Learned estimates of DFT results for possibly hypothetical materials.

ML-HSE run on cubic HfSe₂ (Fd-3m, cubic), (111)-oriented surface, from the bulk band edges finished: ionization potential = 4.81 eV